formula, symmetry, functional, formation energy from the elements [eV atom⁻¹]
Cr2Co5Ir, Amm2, ML-r2SCAN, 0.1